Surrogate-model predictions

compound	method	remark	work of separation [J/m²]
NaBr(110) covered by Cu(111)	estimated r2SCAN+rVV10	this method failed a lab check: work of separation	0.5
WC(10-11) covered by Hf3AlN(010)	estimated r2SCAN+rVV10	-	4.3
cubic LaAlO3(100) covered by Ti2O3(01-12)	estimated r2SCAN+rVV10	this method failed a lab check: work of separation	2.7
Fm-3m HfO2(111) on R-3m RbHoS2(0001)	estimated r2SCAN+rVV10	-	0.2